Machine-learning estimates, not calculations

According to ML-r²SCAN+rVV10, orthorhombic InS (010) with a tetragonal MoSi2 (001) overlayer (remark: this method failed a lab check: work of separation) has a work of separation of 1.53 J/m². At the ML-r²SCAN+rVV10 level, CsCl-type YbIn (111) with a hexagonal ZrB2 (10-11) overlayer shows a work of separation of 2.61 J/m². At the ML-r²SCAN+rVV10 level, Si2N2O (110) covered by Na (110) (remark: this method failed its lab check) shows a work of separation of 1.54 J/m². At the ML-r²SCAN+rVV10 level, tetragonal MoO2 (101) with a tetragonal Hf5Te4 (110) overlayer shows a work of separation of 1.76 J/m².